Task: estimate the ML-HSE06 result for MgTa12BeFe6O41 (P31m).
Answer: clamped-ion dielectric permittivity ε(∞) 4.78